Learned estimates of DFT results for materials that may not exist (not calculations):

ML-HSE06 gives ordered Ba0.5Sr0.5SiPbO4 (No. 1) an ε_∞ of 3.52.

ML-r2SCAN predicts that In2Zn4B7As3O24 (No. 2) has an electronic contribution to the dielectric constant from r2SCAN of 3.39.

ML-r2SCAN predicts that KPrF4 (Pnma) has an ε_∞ of 2.31.

ML-r2SCAN and r2SCAN+rVV10 gives MgF5 (C2/c) an ε_∞ of 2.56.

ML-r2SCAN and r2SCAN+rVV10 gives SrLaCuSe2Hg (No. 63) an ε_∞ of 8.6.

ML-HSE06 predicts that BiSbS3 (No. 12) has an ε_∞ of 10.7.

ML-r2SCAN predicts that ScNbO4 (I41/a) has an ε_∞ of 5.18.

ML-r2SCAN gives Pt2TlS3 (No. 166) an ε_∞ of 11.1.

ML-r2SCAN+U and HSE06 predicts that manganese titanate (No. 15) has an ε_∞ of 4.56.

ML-HSE06 predicts that HoCuW2O8 (P2/c) has an ε_∞ of 4.93.

ML-r2SCAN gives InLiF4 (No. 6) an electronic contribution to the dielectric constant from r2SCAN of 2.25.

ML-HSE06 gives HfCr2Ca3O9 (No. 5) an ε_∞ of 5.17.

ML-r2SCAN and r2SCAN+rVV10 gives C6H6CuClO4 (Cmcm) an ε_∞ of 3.06.

ML-r2SCAN predicts that Sr2Cd7P22Pd5 (No. 160) has an ε_∞ of 13.5.

ML-HSE06, on the structure from r2SCANh gives Al2BP3O12 (No. 176) a high-frequency dielectric constant (HSE06) of 2.46.

ML-HSE06 predicts that Sc2BaSi3O10 (No. 11) has an ε_∞ of 3.09.

ML-HSE06 predicts that SnGd21SrAs7O23 (No. 12) has an ε_∞ of 6.31.

ML-r2SCAN predicts that Rb3GeSe3 (C2/c) has an electronic contribution to the dielectric constant from r2SCAN of 4.07.

ML-HSE06 gives Li3PoF (No. 221) an ε_∞ of 5.35.

ML-r2SCAN predicts that SmPO4 (I41/a) has an ε_∞ of 3.39.

ML-r2SCAN predicts that B16BiAs8P7 (No. 82) has an ε_∞ of 9.9.

ML-r2SCAN gives Zn7HgCd8Te8Se8 (P1) an electronic contribution to the dielectric constant from r2SCAN of 7.56.

ML-r2SCAN predicts that SbAlSe3 (No. 62) has an electronic contribution to the dielectric constant from r2SCAN of 8.6.

ML-HSE06 predicts that SbHfTaO6 (No. 102) has an ε_∞ of 4.95.